Output of a DFT surrogate for possibly hypothetical materials.

When Ir3In on amorphous ZrO2 is calculated with ML-r²SCAN (remark: a learned potential made the glass; this method failed a lab check), the effective gate work function φ_m,eff is 4.38 eV.
When InPt on top of a-HfSiO4 is calculated with ML-r²SCAN (remark: a learned potential made the glass; this method failed a lab check), the effective gate work function φ_m,eff is 4.36 eV.
When crystalline ZrNb on amorphous Al2O3 with 4.5 O/nm² between them is calculated with ML-r²SCAN (remark: a learned potential made the glass; this method failed a lab check), the effective gate work function φ_m,eff is 3.68 eV.
We ran ML-r²SCAN on Rh3Ni on top of a-Al2O3 (remark: a learned potential made the glass; this method failed a lab check) and found that its effective gate work function φ_m,eff is 4.79 eV.
When largely disordered Re3Y on top of a-HfO2 is calculated with ML-r²SCAN (remark: a learned potential made the glass; this method failed a lab check), the effective gate work function φ_m,eff is 3.60 eV.
When Mo3Ca on top of a-ZrO2 is calculated with ML-r²SCAN (remark: a learned potential made the glass; this method failed a lab check), the effective gate work function φ_m,eff is 3.55 eV.
When Fe3Ru on amorphous HfSiO4 is calculated with ML-r²SCAN (remark: a learned potential made the glass; this method failed a lab check), the effective gate work function φ_m,eff is 4.51 eV.
We ran ML-r²SCAN on crystalline TiHfC2 on top of a-ZrO2 (remark: a learned potential made the glass; this method failed a lab check) and found that its effective gate work function φ_m,eff is 4.59 eV.
When Sb3Sn on top of a-Al2O3 is calculated with ML-r²SCAN (remark: a learned potential made the glass; this method failed a lab check), the effective gate work function φ_m,eff is 4.51 eV.
When crystalline Tl3ZrN4 on top of a-Al2O3, interfacial oxygen 4.5 nm⁻² is calculated with ML-r²SCAN (remark: a learned potential made the glass; this method failed a lab check), the effective gate work function φ_m,eff is 4.66 eV.
When largely disordered OsY on top of a-HfO2, interfacial oxygen 2 nm⁻² is calculated with ML-r²SCAN (remark: a learned potential made the glass; this method failed a lab check), the effective gate work function φ_m,eff is 3.44 eV.
When Au3Pt on amorphous HfO2 with 2 O/nm² between them is calculated with ML-r²SCAN (remark: a learned potential made the glass; this method failed a lab check), the effective gate work function φ_m,eff is 5.80 eV.
When Ir3Zn on top of a-ZrO2 is calculated with ML-r²SCAN (remark: a learned potential made the glass; this method failed a lab check), the effective gate work function φ_m,eff is 4.53 eV.
We ran ML-r²SCAN on Co3Ru on top of a-HfO2, interfacial oxygen 2 nm⁻² (remark: a learned potential made the glass; this method failed a lab check) and found that its effective gate work function φ_m,eff is 4.65 eV.
When PtSb on top of a-Al2O3 is calculated with ML-r²SCAN (remark: a learned potential made the glass; this method failed a lab check), the effective gate work function φ_m,eff is 4.71 eV.
We ran ML-r²SCAN on largely disordered Pt3Y on amorphous HfO2 with 2 O/nm² between them (remark: a learned potential made the glass; this method failed a lab check) and found that its effective gate work function φ_m,eff is 4.71 eV.